# Machine-learning estimates for possibly hypothetical materials (not simulated directly)

ZnBa3Ge2O8 [P-3m1]
functional: ML-r2SCAN with spin–orbit coupling
spin-splitting strength α in the conduction band: 0.0000 eV Å

HoRbSe2 [Pmn2_1]
functional: ML-r2SCAN with spin–orbit coupling
spin-splitting strength α in the conduction band: 0.0942 eV Å

Al2SiO5 [Cc]
functional: ML-r2SCAN with spin–orbit coupling
spin-splitting strength α in the conduction band: 0.0317 eV Å

CsSn2P3O12 [R-3c]
functional: ML-r2SCAN with spin–orbit coupling
spin-splitting strength α in the conduction band: 0.0000 eV Å

TiY2O5 [Cmcm]
functional: ML-r2SCAN with spin–orbit coupling
spin-splitting strength α in the conduction band: 0.0000 eV Å

KPF4 [P2_1/m]
functional: ML-r2SCAN with spin–orbit coupling
spin-splitting strength α in the conduction band: 0.0000 eV Å

HfGe2Sb2Se11 [C2/c]
functional: ML-r2SCAN with spin–orbit coupling
spin-splitting strength α in the conduction band: 0.0000 eV Å

Pb4O2SCl2 [C2/m]
functional: ML-r2SCAN with spin–orbit coupling
spin-splitting strength α in the conduction band: 0.0000 eV Å

WLiRbSe3 [Cmcm]
functional: ML-r2SCAN with spin–orbit coupling
spin-splitting strength α in the conduction band: 0.0000 eV Å

PtGeSeS2 [C2/m]
functional: ML-r2SCAN with spin–orbit coupling
spin-splitting strength α in the conduction band: 0.0000 eV Å

Mg2La3Sb3O14 [R-3m]
functional: ML-r2SCAN with spin–orbit coupling
spin-splitting strength α in the conduction band: 0.0000 eV Å

RuTeS [P2_1/c]
functional: ML-r2SCAN with spin–orbit coupling
spin-splitting strength α in the conduction band: 0.0000 eV Å

Ba(SH)2 [R-3]
functional: ML-r2SCAN with spin–orbit coupling
spin-splitting strength α in the conduction band: 0.0000 eV Å

C20H6F8Br6O6 [P1]
functional: ML-r2SCAN with spin–orbit coupling
spin-splitting strength α in the conduction band: 0.0699 eV Å

Sr6Ge2O [P2_1/c]
functional: ML-r2SCAN with spin–orbit coupling
spin-splitting strength α in the conduction band: 0.0000 eV Å

RbK2BAs2 [C2/c]
functional: ML-r2SCAN with spin–orbit coupling
spin-splitting strength α in the conduction band: 0.0000 eV Å

ZnCs2Br4 [P2_1/c]
functional: ML-r2SCAN with spin–orbit coupling
spin-splitting strength α in the conduction band: 0.0000 eV Å

KB3H8 [Cmcm]
functional: ML-r2SCAN with spin–orbit coupling
spin-splitting strength α in the conduction band: 0.0000 eV Å

Ag2Sr2TeSeCl2 [P4mm]
functional: ML-r2SCAN with spin–orbit coupling
spin-splitting strength α in the conduction band: 0.1031 eV Å

C16H20Cl4CdN6O8 [P-1]
functional: ML-r2SCAN with spin–orbit coupling
spin-splitting strength α in the conduction band: 0.0000 eV Å

Ga2In3Al2GdO12 [P2_1]
functional: ML-r2SCAN with spin–orbit coupling
spin-splitting strength α in the conduction band: 0.0476 eV Å

Sc3Gd5O12 [R-3]
functional: ML-r2SCAN with spin–orbit coupling
spin-splitting strength α in the conduction band: 0.0000 eV Å

Fe6Zn2Mn4Mg3F30 [P4/nmm]
functional: ML-r2SCAN with spin–orbit coupling
spin-splitting strength α in the conduction band: 0.0000 eV Å

Li5Cs2FrCl8 [I-4m2]
functional: ML-r2SCAN with spin–orbit coupling
spin-splitting strength α in the conduction band: 0.0816 eV Å